compound; symmetry; method; electronic part of the relative permittivity (εel)
C14H19NO4; P-1; ML-hybrid DFT (HSE06); 2.6
Ca2Mn3O8; C2/m, no. 12; ML-r²SCAN+U and HSE06; 4.9